Estimated by a model fitted to DFT

Task: estimate the ML-estimated HSE06 result for Zr on Zn's site next to a vacancy of In in InGaZnO4 (space group P2/m) (an ordered alloy).
Answer: association energy (Zr_{Zn}^2+ + V_{In}^3- → (Zr_{Zn}-V_{In})^-, positive means attraction) 2.07 eV

Q: What does estimated HSE06 give for beryllium-site nickel paired with oxygen-site carbon in wurtzite BeO (remark: shallow levels aren't counted)?
A: The (2−/4−) transition level above the valence band is 8.04 eV.

Q: What does ML-predicted HSE06 give for an oxygen vacancy paired with aluminum-site arsenic in corundum (Al2O3)?
A: The association energy (neutral pair from neutral constituents, positive means attraction) is 1.84 eV.

Q: What does ML-estimated HSE06 give for oxygen-site sulfur paired with gallium-site molybdenum in beta-Ga2O3 (space group #12) (remark: shallow levels aren't counted)?
A: The (2+/+) double donor level above the valence band is 1.97 eV.

Q: What does ML-predicted HSE06 give for nickel in an interstitial position paired with carbon-site chlorine in 4H-SiC (remark: shallow levels aren't counted)?
A: The (2+/+) double donor level above the valence band is 2 eV.

Task: estimate the ML-HSE06 result for hafnium-site iron paired with oxygen-site carbon in monoclinic HfO2.
Answer: association energy (C_{O}^+ + Fe_{Hf}^- → (C_{O}-Fe_{Hf})^0, positive means attraction) 2.11 eV

Task: estimate the estimated HSE06 result for Se on Si's site next to interstitial Be in diamond cubic Si (space group Fd-3m) (remark: shallow levels aren't counted).
Answer: (2+/+) double donor level above the valence band 0.56 eV

Task: estimate the ML-HSE06 result for Ga on Ge's site next to interstitial C in diamond-cubic Ge (space group Fd-3m).
Answer: association energy (Ga_{Ge}^- + C_{i}^0 → (Ga_{Ge}-C_{i})^-, positive means attraction) 0.39 eV

Q: What does surrogate HSE06 give for cobalt hopping between interstitial positions in GaP (charge state 0)?
A: The migration barrier is 0.42 eV.

Task: estimate the surrogate HSE06 result for lithium in an interstitial position paired with molybdenum-site niobium in 2H-MoS2.
Answer: association energy (EF = Ev + Eg/2, positive means attraction) 0.37 eV

Task: estimate the estimated r²SCAN result for selenium hopping between interstitial positions in GaN (charge state -2).
Answer: migration barrier 1.42 eV

Task: estimate the estimated HSE06 result for zirconium-site silicon paired with zirconium-site barium in baddeleyite (ZrO2) (remark: shallow levels aren't counted).
Answer: (0/2−) transition level below the conduction band 3.32 eV

Q: What does ML-estimated HSE06 give for Mn on Al's site next to a vacancy of Al in wurtzite AlN (space group P63mc)?
A: The association energy (Mn_{Al}^+ + V_{Al}^+ → (Mn_{Al}-V_{Al})^2+, positive means attraction) is 0.38 eV.

Q: What does estimated HSE06 give for vanadium in an interstitial position paired with indium-site tungsten in InP?
A: The association energy (neutral pair from neutral constituents, positive means attraction) is 1.19 eV.

Q: What does surrogate HSE06 give for an aluminum vacancy paired with aluminum-site potassium in rhombohedral LaAlO3 (space group #167)?
A: The association energy (K_{Al}^0 + V_{Al}^- → (K_{Al}-V_{Al})^-, positive means attraction) is 2.16 eV.

Q: What does estimated HSE06 give for manganese in an interstitial position paired with fluorine in an interstitial position in bixbyite In2O3 (space group #206)?
A: The association energy (F_{i}^- + Mn_{i}^3+ → (F_{i}-Mn_{i})^2+, positive means attraction) is 1.33 eV.

Q: What does ML-predicted HSE06 give for Al on Zn's site next to Al on Zn's site in ZnTe (space group F-43m)?
A: The association energy (EF = Ev + Eg/2, positive means attraction) is -0.25 eV.

Q: What does ML-HSE06 give for vanadium in an interstitial position paired with zinc-site lithium in ZnO?
A: The association energy (p-type limit, EF = Ev, positive means attraction) is 2.17 eV.

Q: What does ML-predicted HSE06 give for Mg on Hf's site next to Zr on O's site in HfZrO4 (space group Pc) (an ordered alloy) (remark: shallow levels aren't counted)?
A: The (4+/2+) transition level below the conduction band is 2.87 eV.

Q: What does estimated HSE06 give for Be on Ge's site next to Zn on Ge's site in α-quartz GeO2 (space group P3121)?
A: The association energy (Be_{Ge}^0 + Zn_{Ge}^0 → (Be_{Ge}-Zn_{Ge})^0, positive means attraction) is 1.75 eV.

Task: estimate the ML-HSE06 result for Mg on Si's site next to Sn on Si's site in beta-Si3N4 (space group P63/m).
Answer: association energy (Mg_{Si}^- + Sn_{Si}^0 → (Mg_{Si}-Sn_{Si})^-, positive means attraction) 0.04 eV

Task: estimate the ML-predicted r²SCAN result for antimony hopping between interstitial positions in anatase TiO2 (space group #141) (charge state -1).
Answer: migration barrier 1.05 eV

Q: What does surrogate HSE06 give for S on O's site next to Se on O's site in alpha-quartz SiO2 (space group P3221) (remark: shallow levels aren't counted)?
A: The (2+/+) double donor level below the conduction band is 6.2 eV.

Task: estimate the surrogate HSE06 result for P on La's site next to P on O's site in hexagonal La2O3 (space group P-3m1).
Answer: association energy (P_{La}^2+ + P_{O}^3+ → (P_{La}-P_{O})^5+, positive means attraction) 1.42 eV

Q: What does ML-predicted HSE06 give for copper in an interstitial position paired with boron-site silicon in c-BN?
A: The association energy (EF = Ev + Eg/2, positive means attraction) is -0.55 eV.

Q: What does ML-predicted HSE06 give for vanadium in an interstitial position paired with magnesium-site hafnium in MgO (remark: shallow levels aren't counted)?
A: The (2+/+) double donor level below the conduction band is 1.68 eV.

Task: estimate the ML-estimated HSE06 result for copper in an interstitial position paired with arsenic-site chlorine in GaAs.
Answer: association energy (Cl_{As}^2+ + Cu_{i}^+ → (Cl_{As}-Cu_{i})^3+, positive means attraction) -0.44 eV

Q: What does surrogate HSE06 give for lithium in an interstitial position paired with zinc-site manganese in zincblende ZnS?
A: The association energy (Mn_{Zn}^+ + Li_{i}^+ → (Mn_{Zn}-Li_{i})^2+, positive means attraction) is -0.32 eV.

Q: What does ML-estimated r²SCAN give for V_{C}-mediated Cu_{C} diffusion in rocksalt TaC (space group #225)?
A: The migration barrier is 3.88 eV.

Q: What does estimated r²SCAN give for yttrium-vacancy-assisted migration of yttrium-site manganese in yttrium sesquioxide (space group Ia-3) (bixbyite, charge state -3)?
A: The migration barrier is 2.27 eV.